Values estimated by a neural network for real and hypothetical materials (not first-principles results)

We ran ML-HSE06 on the (0 0 1) surface plane of CuSeS₄ (P1̄) (from the bulk band edges) and found that its valence band maximum below the vacuum level is 5.82 eV.
When the (0001) surface plane of TiZnO₃ (R3̄) (from the bulk band edges) is calculated with ML-HSE06, the valence band maximum below the vacuum level is 7.31 eV.
When the (1 0 0) surface plane of YAgF₄ (P4/mmm) (from the bulk band edges) is calculated with ML-r2SCAN, the valence band maximum below the vacuum level is 6.24 eV.
We ran ML-r2SCAN on the (1 0 0) surface plane of ScK₂F₅ (C2/m) (from the bulk band edges) and found that its valence band maximum below the vacuum level is 7.19 eV.
When the (1 1 0) surface plane of TiSi₂₅C₂₆ (Cmme) (from the bulk band edges) is calculated with ML-HSE06, the valence band maximum below the vacuum level is 6.14 eV.
When the (101̄0) surface plane of SnCaTeO₆ (P3̄1c) (from the bulk band edges) is calculated with ML-HSE06, the valence band maximum below the vacuum level is 8.12 eV.
We ran ML-HSE06 on the (1 0 0) surface plane of CsF (Fm3̄m) (from the bulk band edges) and found that its valence band maximum below the vacuum level is 6.77 eV.
We ran ML-r²SCAN+U on the (1 1 1̄) surface plane of MnO (C2/c) (from the bulk band edges) and found that its valence band maximum below the vacuum level is 4.26 eV.
When the (1 1 1̄) surface plane of C₁₄H₁₃IN₂O₅ (Cc) (from the bulk band edges) is calculated with ML-HSE06, the valence band maximum below the vacuum level is 6.21 eV.
When the (0001) surface plane of MgBr₂ (P3̄m1) (from the bulk band edges) is calculated with ML-r²SCAN+rVV10, the valence band maximum below the vacuum level is 7.56 eV.
We ran ML-r2SCAN on the (150) surface of Ac2Fe2Te5 (Cmc21) (from the bulk band edges) and found that its valence band maximum below the vacuum level is 4.62 eV.
We ran ML-r²SCAN+rVV10 on the (1 0 0) surface plane of V₂BeSi₂₁O₄₈ (C2) (from the bulk band edges) and found that its valence band maximum below the vacuum level is 7.58 eV.
When the (100) surface of K3CuO (Pm-3m) (from the bulk band edges) is calculated with ML-r²SCAN+rVV10, the valence band maximum below the vacuum level is 2.45 eV.
We ran ML-HSE06 on the (1 1 1) surface plane of Co₄GeO₈ (Pnma) (from the bulk band edges) and found that its valence band maximum below the vacuum level is 7.48 eV.
When the (1 0 1) surface plane of Tm₃Dy₂Gd₃O₁₅ (Pbcm) (from the bulk band edges) is calculated with ML-r2SCAN (remark: 4f levels left out), the valence band maximum below the vacuum level is 5.59 eV.
When the (110) surface of GaCl3 (Cmce) (from the bulk band edges) is calculated with ML-r²SCAN+rVV10, the valence band maximum below the vacuum level is 8.26 eV.
We ran ML-r²SCAN+rVV10 on the (110) surface of ZnF2·4H2O (Pca21) (from the bulk band edges) and found that its valence band maximum below the vacuum level is 7.54 eV.
When the (001) surface of Ca5As2OS (Pmmn) (from the bulk band edges) is calculated with ML-r2SCAN, the valence band maximum below the vacuum level is 2.98 eV.
When the (1 1 0) surface plane of HfSbO₄ (I4₁md) (from the bulk band edges) is calculated with ML-HSE06, the valence band maximum below the vacuum level is 6.20 eV.
We ran ML-r2SCAN on the (1 0 0) surface plane of La₂O₃ (Cmc2₁) (from the bulk band edges) and found that its valence band maximum below the vacuum level is 4.22 eV.
We ran ML-HSE06 on the (0 0 1) surface plane of U₂K₂O₇ (P2₁/c) (from the bulk band edges) and found that its valence band maximum below the vacuum level is 6.02 eV.
When the (1 0 3) surface plane of CdP₂ (P4₃2₁2) (from the bulk band edges) is calculated with ML-r2SCAN, the valence band maximum below the vacuum level is 5.33 eV.
When the (101̄1) surface plane of In₄Ba₃O₉ (R32) (from the bulk band edges) is calculated with ML-r2SCAN, the valence band maximum below the vacuum level is 5.18 eV.
We ran ML-r2SCAN on the (2 0 1) surface plane of TiSc₁₄GdO₂₄ (P1) (from the bulk band edges) and found that its valence band maximum below the vacuum level is 3.28 eV.